Neither calculated nor measured, every value below is a machine-learned model's estimate of what the named method would find. Some random noise has been added.

The estimated HSE06 hybrid DFT data give the E_bind for neutral defects (positive if bound) for a Ga–Zr defect pair (Ga_N–Zr_N) in Si2N2O (Cmc2_1, #36) as about 2.2 eV.
At the estimated HSE06 hybrid DFT level, the association energy (positive means attraction) for neutral pair from neutral constituents for a complex of an interstitial vanadium atom and an interstitial gold atom in α-stannous oxide is 0.0 eV.
Estimated HSE06 hybrid DFT predicts the binding energy of the complex (> 0 is attractive) for neutral defects for As on Zn's site next to Na on Zn's site in wurtzite ZnO (P63mc) to be about 3.07 eV.
As for a Pd_i-Al_i pair in cubic Y2O3, the E_bind (energy released on pairing) for neutral pair from neutral constituents with estimated HSE06 hybrid DFT comes out at 1.9 eV.
Here the binding energy (positive if they attract) (between neutral defects) for S on As's site next to interstitial Hf in zinc-blende AlAs (F-43m) is given by estimated HSE06 hybrid DFT as 0.0 eV.
When the complex formed by a tantalum-on-calcium substitution and the lithium interstitial in cubic CaF2 is treated with estimated HSE06 hybrid DFT, the pairing energy for neutral pair from neutral constituents (positive = bound) is 0.2 eV.
Note that the estimated HSE06 hybrid DFT complex binding energy (positive if bound) for neutral defects for the Ga-Na pair (Ga(Be)–Na(Be)) in wurtzite BeO (P63mc, No. 186) is about 6.5 eV.
[estimated HSE06 hybrid DFT] The E_bind for neutral pair from neutral constituents (energy cost of separating the pair) for F on Se's site next to interstitial Fe in 2H-WSe2 (P63/mmc) is about 1.05 eV.
If estimated HSE06 hybrid DFT is used for a vacancy of Se next to As on Zn's site in zinc-blende ZnSe (F-43m), the resulting binding energy of the complex (energy released on pairing) for neutral defects is 2.70 eV.
According to estimated HSE06 hybrid DFT, the binding energy (positive if they attract) (between neutral defects) for the niobium interstitial paired with the copper interstitial in c-BN equals 2.1 eV.
The estimated HSE06 hybrid DFT prediction for the binding energy (positive if they attract) (between neutral defects) of a pair made of Sr replacing Ga and a vanadium interstitial in 3C-GaP is about 2.41 eV.
The estimated HSE06 hybrid DFT E_bind (neutral pair from neutral constituents, > 0 is attractive) for a vacancy of In next to Pt on In's site in CuAu-I ordered InGaAs2 (P-4m2, an ordered alloy) is -0.18 eV.
The value we adopt for the estimated HSE06 hybrid DFT complex binding energy (positive if bound) for neutral pair from neutral constituents of As on O's site next to interstitial Ag in cubic Sc2O3 (Ia-3) is 3.7 eV.
Our estimated HSE06 hybrid DFT estimate of the binding energy (positive if they attract) (between neutral defects) for N on O's site next to interstitial Ni in ceria (CeO2) (Fm-3m) is about 2.7 eV.
Estimated pairing energy for neutral pair from neutral constituents (positive means attraction) for a pair made of interstitial Fe and a Li substitutional on W (Fe_i–Li_W) in 2H-WS2 (estimated HSE06 hybrid DFT): 1.79 eV.
With estimated HSE06 hybrid DFT, the binding energy (positive if they attract) (between neutral defects) for the Ga–Mn complex (Ga_In–Mn_i) in cubic indium(III) oxide is 0.75 eV.
If you need the neutral-pair binding energy (positive when the pair is more stable than its separate neutral parts) for the 1NN complex of Br at a site normally held by Se with Si occupying one Mo site in monolayer MoSe2, estimated HSE06 hybrid DFT gives 2.30 eV.
Within estimated HSE06 hybrid DFT, the pair binding energy (positive = bound) for neutral defects for a Te–Sb defect pair (TeC–SbC) in 4H-SiC comes to 0.25 eV.
